Estimates, from a fitted model

ML-estimated bulk modulus B [gigapascals]
Cl<sub>6</sub>Mo, 11.3
PtH, 215
Mn1.11Mg0.02Sb, 34.9
Dy<sub>2</sub>Ga<sub>2</sub>Si<sub>3</sub>, 88
titanium(IV) nitride (I-43d, #220), 248
F14KNbSrY2, 40.3
GeLa<sub>4</sub>S<sub>3</sub>, 76
K3H6B, 14.7
Te<sub>2</sub>Y, 61
CClO, 7.3
Mg2Cd3Ge4Se8S, 41.5
Au<sub>3</sub>Cd<sub>4</sub>Ce<sub>3</sub>, 69
DyNiO3, 185
GaH, 23.9
LuO<sub>3</sub>Pb, 129
Mn<sub>2.43</sub>Fe<sub>0.47</sub>Sr<sub>0.012</sub>Ca<sub>0.108</sub>Al<sub>1.98</sub>Si<sub>3</sub>O<sub>12</sub>, 178
thulium hafnate, 174
TiV<sub>2</sub>, 138
Ba<sub>2</sub>Co<sub>6</sub>S<sub>11</sub>, 58
Ga<sub>0.995</sub>Fe<sub>0.005</sub>HO<sub>2</sub>, 129
C<sub>4</sub>CaN<sub>7</sub>Y, 66
BiMgOSe, 66
Br<sub>6</sub>Rb<sub>2</sub>Se, 16.1
BaCs<sub>3</sub>H<sub>5</sub>, 10.7